All values below are estimates from a machine-learned model of what the named method would give, not calculations or measurements. Some random noise has been added.

Estimated bulk-to-interface transfer energy (dopant energy at the best interface site minus that in the semiconductor) for a substitutional Mg atom at the interface of amorphous B0.9Hf0.1O1.55 on Si(001) (remark: an idealized interface; a learned potential made the glass) (estimated r2SCAN): about -1.3 eV.
For substitutional S on the Si site at the Ni2Ge (Co2Si type)/Si(110) interface (remark: an idealized interface), the interfacial dopant segregation energy expected from estimated r2SCAN is about -1.61 eV.
For the Fe_i defect at the boundary between Si(001) and a film of TaB2 (AlB2 type) (remark: an idealized interface), the segregation energy per dopant atom expected from estimated r2SCAN is -2.63 eV.
Estimated interface segregation energy (referenced to the dopant inside the semiconductor, negative if the best interface site attracts it) for the Ge_Si substitutional defect placed at the Tl-on-Si(001) interface (remark: an idealized interface) (estimated r2SCAN): 0.2 eV.
For a defect pair in monolayer MoS2 with an added Pd atom on top of the layer next to H at a site normally held by S, the pair binding strength (energy by which the neutral pair lies below its separate neutral constituents) at the estimated HSE06 level of theory is 2.1 eV.
For a substitutional Be atom at the interface of ScPd on Ge(111) (remark: an idealized interface), we find the estimated r2SCAN interfacial dopant segregation energy to be about -1.42 eV.
With estimated r2SCAN, the relaxed work of separation for the Al(111)/V-ended VB2(0001) (aluminium diboride structure) stack with an amount of Ti equivalent to 2/3 ML between the layers (remark: not checked against measurements) is about 4.1 J/m².
Evaluating the dopant segregation energy (positive if the dopant prefers the semiconductor interior to every interface site) for one Li atom in an interstitial position where NbPd3 (relaxed from COD 1538101) meets Ge(001) (remark: an idealized interface) with estimated r2SCAN gives about -0.8 eV.
The predicted binding energy (separated minus paired, all defects neutral) for a pair of adjacent defects in HfO2 (P21/c) comprising substitutional Ni on the Hf site and an interstitial Fe atom, using estimated HSE06, is 5.57 eV.
Density functional theory with estimated r2SCAN+rVV10 puts the relaxed work of separation for Sb(0001) in contact with ilmenite-type MgTiO3(10-14) across an interface containing N at a dose of 2.7e14 cm^-2 (remark: this method failed a lab check: a work of adhesion's change between two substrates) at 0.3 J/m2.
Method: estimated r2SCAN; property: dopant segregation energy (positive if the dopant prefers the semiconductor interior to every interface site); structure: the YGa6/Ge(001) interface with Sc at an interstitial site (remark: an idealized interface); value: about -1.75 eV.
Within the estimated HSE06 approximation, the binding energy for the first-neighbour pair formed by the Te_O substitutional defect and substitutional Re on the Si site in hafnon, HfSiO4 (remark: all defects neutral) takes the value 2.2 eV.
We report the estimated r2SCAN+rVV10 film-substrate work of separation (including relaxation, with the impurity remaining on the surface where it is more stable) for Au(001) in contact with TiN(001) (rock salt structure) across an interface containing N at 2/3 monolayer coverage (remark: this method has passed no lab check, and failed one on pairs that react) as 1.1 J/m².
